Estimates from a network trained on simulations for materials that may not exist (not first-principles results).

Compound & Functional & Interface energy E_int [J/m²] \\
\hline
Ni5Ga3/4H-SiC (0001) contact & ML-DFT (r2SCAN) & 1.45 \\
Ni2Ge/GaP (100) contact & ML-DFT (r2SCAN) & 1.00 \\
LaCu2 on CdSe(000-1) & ML-DFT (r2SCAN) & -1.75 \\
TiCu2Al on Ga2AsSb(001) & ML-DFT (r2SCAN) & 0.87 \\
NiGe on CdTe(001) & ML-DFT (r2SCAN) & 1.13 \\
ScGa2 on GaN(10-10) & ML-DFT (r2SCAN) & 0.63 \\
RhIn/GaP (100) contact & ML-DFT (r2SCAN) & 0.86 \\
VAu2/GaSb (100) contact & ML-DFT (r2SCAN) & 0.59 \\
PtIn2 on GaN(0001) & ML-DFT (r2SCAN) & 1.78 \\
Ru/InGaAs2 (110) contact & ML-DFT (r2SCAN) & 1.21 \\
HfSi/InGaP2 (001) contact & ML-DFT (r2SCAN) & 0.52 \\
Zr2Si/BP (110) contact & ML-DFT (r2SCAN) & 0.98 \\
W5Si3/3C-SiC (110) contact & ML-DFT (r2SCAN) & 2.47 \\
Ru2Si on InAs(110) & ML-DFT (r2SCAN) & 1.12 \\
Sn4As3/Ga2AsP (001) contact & ML-DFT (r2SCAN) & 0.60 \\
RuGa/In2AsP (110) contact & ML-DFT (r2SCAN) & 0.70 \\
PdGa5 on GaN(0001) & ML-DFT (r2SCAN) & 1.00 \\
PtSn2 on CdS(0001) & ML-DFT (r2SCAN) & 0.64 \\
In on N-terminated diamond(001) & ML-DFT (r2SCAN) & 3.42 \\
NiAs2/c-BN (001) contact & ML-DFT (r2SCAN) & 4.87 \\
AuCu3/GaAs (100) contact & ML-DFT (r2SCAN) & 0.96 \\
TaNi2/Si (110) contact & ML-DFT (r2SCAN) & 0.04 \\
Pd2Si on c-BN(001) & ML-DFT (r2SCAN) & 4.70 \\
V3Si/GaN (10-10) contact & ML-DFT (r2SCAN) & 1.52 \\